At the ML-r²SCAN level, a V(Ge)^0 center in SbSiGe3 [R-3] (under germanium-rich conditions) shows an E_f of 1.8 eV.
According to ML-r²SCAN, a neutral Y vacancy in AuNp4Y8 [I4/mmm] (Y-rich) has an E_f of 1.7 eV.
According to ML-r²SCAN, a V(Os)^0 center in Cu3Os5Zr8 [Pmm2] (under osmium-rich conditions) has an E_f of 1.7 eV.
According to ML-r2SCAN+U, a Vac(Zn)^0 center in V2ZnO4 [I4_1/a] (under zinc-rich conditions) has an E_f of 2.9 eV.